Within ML-DFT-r2SCAN, cubic ordered Sr₀.₁₂₅Ca₀.₈₇₅YCuSi [#216] is found to have an A^U of 0.08. Within ML-DFT-r2SCAN, trigonal Dy₄Zn₂Cu₉Si₈Pd₃ [#157] is found to have an A^U of 0.17. tetragonal Ho₆Mn₂₄Ga₄Ir₅ intermetallic [#123] was studied in ML-DFT-r2SCAN, where its A^U equals 0.17. orthorhombic K₂AsTe₂ [#62] was studied in ML-r2SCAN+rVV10, where its A^U equals 0.4. rhombohedral rubidium cobalt bromide (Rb₄CoBr₆) [#167] was studied in ML-r2SCAN+rVV10, where its A^U equals 0.18. Within ML-DFT-r2SCAN, hexagonal Fe₁₄SnPd intermetallic [#186] is found to have an A^U of 0.8. trigonal lead nickel cobalt fluoride (PbNiCoF₆) [#163] was studied in ML-r2SCAN+U, where its A^U equals 1.1. trigonal tantalum niobium indium arsenide (Ta₃Nb₃InAs) [#156] was studied in ML-DFT-r2SCAN, where its A^U equals 0.5. tetragonal Ta₂Nb₆W intermetallic [#139] was studied in ML-DFT-r2SCAN, where its A^U equals 0.6. Within ML-DFT-r2SCAN, orthorhombic NiPd₆Au₂ intermetallic [#69] is found to have an A^U of 1.2. Within ML-DFT-r2SCAN, orthorhombic ordered SnAs₀.₂P₀.₈ [#71] is found to have an A^U of 0.4. Within ML-DFT-r2SCAN, orthorhombic Mg₁₄Zr₄Al₂Ni₅Sn [#47] is found to have an A^U of 0.3. Within ML-DFT-r2SCAN, trigonal HfSc₃Al₈ intermetallic [#156] is found to have an A^U of 0.025. Within ML-DFT-r2SCAN, monoclinic zinc titanium fluoride (Zn₂TiF₈) [#12] is found to have an A^U of 3. tetragonal Y₂RuCu₃Ga₄ intermetallic [#115] was studied in ML-DFT-r2SCAN, where its A^U equals 0.24. Within ML-DFT-r2SCAN, tetragonal BaNi₄In₆ intermetallic [#121] is found to have an A^U of 0.19. Within ML-r2SCAN+U, Co6ZnPtO8 [Cmmm] is found to have an A^U of 0.5. Within ML-DFT-r2SCAN, tetragonal strontium zinc arsenide (SrZn₂As₂) [#139] is found to have an A^U of 4. Within ML-r2SCAN+U, tetragonal H₃UO₄ [#139] is found to have an A^U of 6. Within ML-DFT-r2SCAN, ScZrMo4 [I-4m2] is found to have an A^U of 0.4. Within ML-r2SCAN+rVV10, triclinic C₆H₅IN₂S₂ [#2] is found to have an A^U of 5. Within ML-DFT-r2SCAN, trigonal Ba₃Mg₃(TeO₆)(PO₄)₂ [#150] is found to have an A^U of 0.21. monoclinic La₄Ge₃SbPd₇ [#11] was studied in ML-DFT-r2SCAN, where its A^U equals 0.4. Within ML-DFT-r2SCAN, tetragonal Sr₂PdTi₇ intermetallic [#115] is found to have an A^U of 0.5. Within ML-DFT-r2SCAN, rhombohedral Sc₃Ni₇Ga₂ intermetallic [#166] is found to have an A^U of 0.21. Within ML-DFT-r2SCAN, hexagonal Ba₄CaAl₅Sn intermetallic [#187] is found to have an A^U of 0.08. Within ML-DFT-r2SCAN, rhombohedral GdMg₄Sc₂Fe₄Co₂Ru₂ [#166] is found to have an A^U of 0.6. Within ML-r2SCAN+rVV10, rhombohedral palladium silver bismuth antimonide (Pd₃AgBi₆Sb₂) [#148] is found to have an A^U of 1.2. tetragonal Y₂TaCr₅Ge₃Ir [#129] was studied in ML-DFT-r2SCAN, where its A^U equals 0.4. Within ML-DFT-r2SCAN, LaZn2Al4 [Cmmm] is found to have an A^U of 1.0. Within ML-DFT-r2SCAN, tetragonal strontium magnesium lead germanide (Sr₂Mg₃PbGe₄) [#115] is found to have an A^U of 0.5. tetragonal ordered Hf₁.₅Ti₁.₅Zn₂N [#117] was studied in ML-DFT-r2SCAN, where its A^U equals 0.13.